Rough figures, taken from calculations and perturbed at random.

Approximate r2SCAN meta-GGA puts the unrelaxed work of separation for the a-Al2O3/crystalline Mo3Zr interface, with 7 O/nm² at the interface (remark: a learned potential made the glass) at about 2.31 J m⁻².
Density functional theory with approximate HSE06 hybrid DFT puts the metastable (−2/−1) charge transition level below the CBM for substitutional Ba on the Hf site next to substitutional Y on the Hf site in monoclinic HfO2 (remark: Ba_Hf–Y_Hf(-1) has rearranged away from the named sites; the host may rearrange around Ba_Hf–Y_Hf(-1)) at 3.3 eV.
The short answer is that the approximate r2SCAN+rVV10 with HSE06 band edges conduction band step from CdAs2 to PtS for the PtS(112) (P42/mmc)/CdAs2(100) (I4122) heterojunction is 0.70 eV.
Within the approximate r2SCAN meta-GGA approximation, the solute–vacancy binding energy Eb (Eb > 0 for attraction) for V_Ti-mediated Nb_Ti diffusion in hcp Ti (#194) takes the value 0.13 eV.
The approximate r2SCAN meta-GGA solute–vacancy binding energy Eb (Eb > 0 for attraction) for V_Nb-mediated Co_Nb diffusion in bcc Nb (#229) is 0.3 eV.
As for V_La-mediated Ga_La diffusion in hexagonal La2O3 (#164, q = -3), the highest TS energy among impurity hops with approximate r2SCAN meta-GGA comes out at about 0.58 eV.
Modelling substitutional P on the As site at the AlAs/GaAs(001) interface (1.56×10¹⁴/cm²) with approximate HSE06 hybrid DFT, one finds that the energy change on moving the impurity from the main interface site to the As site in the first atomic layer of GaAs is 0.1 eV.
The table lists the approximate r2SCAN meta-GGA solute–vacancy binding energy Eb (Eb > 0 for attraction) for Ti migration by the vacancy mechanism in Pt (Fm-3m, fcc, on Pt's site, paired with a vacancy of Pt) (remark: The lowest form has the vacancy as far from the guest as the definition allows, so they may repel, and be kept together only by the definition) as about 0.09 eV.
Checked the approximate r2SCAN meta-GGA interface segregation energy with respect to a bulk-like site in GaAs for substitutional S on the As site at the Al0.5Ga0.5As/GaAs(001) interface (1.56×10¹⁴/cm²) and got about -0.18 eV.
The table lists the approximate r2SCAN meta-GGA migration barrier in all three dimensions for interstitial Co diffusion in garnet Y3Al5O12 (#230, q = 0, unpaired electrons: 1) as 0.0 eV.
The approximate HSE06 hybrid DFT prediction for the binding energy for n-type limit, EF = Ec (positive means attraction) of a Si-site vacancy next to the O interstitial in zincblende Si0.5Ge0.5 (compositionally ordered alloy) (remark: v_Si–O_i(-2) can rearrange into a lower defect) is about 1.27 eV.
Modelling substitutional Si on the Al site next to an O interstitial in alpha-Al2O3 with approximate HSE06 hybrid DFT, one finds that the metastable (−2/−1) charge transition level below the CBM is 0.56 eV.
Next is AlOCl on PdS2, where approximate r2SCAN+rVV10 with HSE06 band edges puts the conduction band step from PdS2 to AlOCl at about 3.10 eV.
In this work, the (0/+2) charge transition level above the VBM for substitutional O on the N site next to a N-site vacancy in beta-Si3N4 (#176) at the approximate HSE06 hybrid DFT level is about 2.18 eV.
